Machine-learning estimates, not calculations

LaSn₃(110)/CuInSe₂(110) | surrogate r²SCAN+rVV10 (remark: this method failed a lab check: work of separation) | work of separation 1 J/m²
CuSe₂(010)/hexagonal Co(0001) | surrogate r²SCAN+rVV10 | work of separation 2.32 J/m²
Ni₃Sn₄(001)/TiIr₃(100) | surrogate r²SCAN+rVV10 | work of separation 3.85 J/m²
AlO₂H(100)/PbF₂(111) | surrogate r²SCAN+rVV10 | work of separation 0.65 J/m²